Surrogate-model predictions

1. Ca(001) on SiO2(110) (rutile structure): ML-r2SCAN+rVV10 (remark: this method failed a lab check: a work of adhesion's change between two substrates) interfacial cleavage energy 1.37 J/m2
2. Mg(10-10)/Cu(110) stack: ML-r2SCAN+rVV10 work of separation (WoS) 2.29 J/m2
3. P-3m1 CaMg2N2(0001) on R-3m Ba3Nb2O8(0001): ML-r2SCAN+rVV10 work of separation (WoS) 0.59 J/m2
4. Ti2N(111)/YSi(010) stack: ML-r2SCAN+rVV10 work of separation (WoS) 2.13 J/m2
5. Cmcm ScGe(111) on Fm-3m ZrC(100): ML-r2SCAN+rVV10 work of separation (WoS) 1.98 J/m2
6. ZnGeP2(101)/CuGaS2(101) stack: ML-r2SCAN+rVV10 work of separation (WoS) 1.08 J/m2
7. HfGe2(001)/Li(100) stack: ML-r2SCAN+rVV10 work of separation (WoS) 1.88 J/m2
8. TiN(001) in contact with MnP-structured NiSi(011): ML-r2SCAN+rVV10 (remark: this method has passed no lab check, and failed one on pairs that react) interfacial cleavage energy 1.74 J/m2
9. Re(0001) in contact with SrO-terminated cubic perovskite-structured SrTiO3(001): ML-r2SCAN+rVV10 (remark: this method failed a lab check: a work of adhesion's change between two substrates) interfacial cleavage energy 0.82 J/m2
10. P-3m1 TiTe2(0001) on P63/mmc MoSe2(0001): ML-r2SCAN+rVV10 (remark: this method failed a lab check: work of separation) work of separation (WoS) 0.3 J/m2
11. Ag(110)/MoC(10-10) stack: ML-r2SCAN+rVV10 work of separation (WoS) 2.36 J/m2
12. Zr(0001) in contact with Sr-terminated orthorhombic perovskite-structured SrZrO3(010): ML-r2SCAN+rVV10 (remark: this method failed a lab check: a work of adhesion's change between two substrates) interfacial cleavage energy 1.66 J/m2
13. body-centered cubic W(110)/PbCl2(001) stack: ML-r2SCAN+rVV10 (remark: this method failed a lab check: work of separation) work of separation (WoS) 0.93 J/m2
14. CoGa(110)/LaRhO3(100) stack: ML-r2SCAN+rVV10 (remark: this method failed a lab check: work of separation) work of separation (WoS) 2.04 J/m2
15. Rh2P(111)/CaCl2(100) stack: ML-r2SCAN+rVV10 (remark: this method failed a lab check: work of separation) work of separation (WoS) 0.45 J/m2
16. ThSe(100)/CuAu(101) stack: ML-r2SCAN+rVV10 work of separation (WoS) 2.03 J/m2
17. PtSn2(111)/CoPt(100) stack: ML-r2SCAN+rVV10 work of separation (WoS) 2.5 J/m2
18. HfSi(001)/KBiS2(11-20) stack: ML-r2SCAN+rVV10 (remark: this method failed a lab check: work of separation) work of separation (WoS) 1.19 J/m2
19. Ir3Si4(100)/AlTi4N3(0001) stack: ML-r2SCAN+rVV10 work of separation (WoS) 4.61 J/m2
20. Ga(010) in contact with TiSi2(001) (C49 type): ML-r2SCAN+rVV10 (remark: this method has passed no lab check, and failed one on pairs that react) interfacial cleavage energy 1.93 J/m2
21. CaWO4(112)/NdCuS2(001) stack: ML-r2SCAN+rVV10 work of separation (WoS) 1.12 J/m2
22. PaN(111)/VTc(110) stack: ML-r2SCAN+rVV10 work of separation (WoS) 4.35 J/m2
23. Cu(001) on Re-ended ReB2(0001) (rhenium diboride structure): ML-r2SCAN+rVV10 (remark: this method has passed no lab check, and failed one on pairs that react) interfacial cleavage energy 4.4 J/m2
24. Pd4Se(001)/VTc(110) stack: ML-r2SCAN+rVV10 work of separation (WoS) 4.51 J/m2
25. NbRu(101)/InSe(0001) [P63/mmc] stack: ML-r2SCAN+rVV10 (remark: this method failed a lab check: work of separation) work of separation (WoS) 1.75 J/m2
26. Al(111) in contact with orthorhombic perovskite-structured LaInO3(100): ML-r2SCAN+rVV10 (remark: this method failed a lab check: a work of adhesion's change between two substrates) interfacial cleavage energy 1.62 J/m2
27. Ti2C(100)/OsP2(101) stack: ML-r2SCAN+rVV10 (remark: this method failed a lab check: work of separation) work of separation (WoS) 4.13 J/m2
28. Hf3Te2(001)/NaBr(100) stack: ML-r2SCAN+rVV10 (remark: this method failed a lab check: work of separation) work of separation (WoS) 0.22 J/m2
29. P4132 Ta3Al2C(110) on Cmcm ScGe(010): ML-r2SCAN+rVV10 work of separation (WoS) 2.72 J/m2
30. TiRe(100)/YRh2(111) stack: ML-r2SCAN+rVV10 work of separation (WoS) 4.13 J/m2
31. NiGe(001)/YPO4(100) stack: ML-r2SCAN+rVV10 (remark: this method failed a lab check: work of separation) work of separation (WoS) 0.54 J/m2
32. Ga(010) in contact with fluorite-structured PbF2(111): ML-r2SCAN+rVV10 (remark: this method failed a lab check: a work of adhesion's change between two substrates) interfacial cleavage energy 0.79 J/m2